Output of a DFT surrogate for known or invented materials

1. Ba2CaCr2P10 in C2/m: ML-r²SCAN imaginary part of the relative permittivity at 633 nm 8.1